Read every value below as a machine-learned estimate of what the stated method would give, not as a calculation or measurement. Some random noise has been added.

Question: For the Ti–Na complex (Ti_Si–Na_i) in zinc-blende SiC, what is the binding energy (positive if they attract) (between neutral defects) in ML-predicted HSE06? Answer: 0.9 eV.
Modelling the Re-Ag pair (Re_Ga–Ag_i) in wurtzite GaN (P63mc, No. 186) with ML-predicted HSE06, one finds that the association energy for neutral pair from neutral constituents (> 0 is attractive) is 0.7 eV.
[ML-predicted HSE06] The binding energy of the complex (positive if bound) for neutral pair from neutral constituents for the (O$_{N}$ + Sb$_{Si}$) complex in β-trisilicon tetranitride (P6$_3$/m, #176) is about 1.1 eV.
The binding energy (positive if they attract) (between neutral defects) for a native scandium interstitial next to molybdenum in an interstitial position in cubic Sc2O3, according to ML-predicted HSE06, is -0.1 eV.
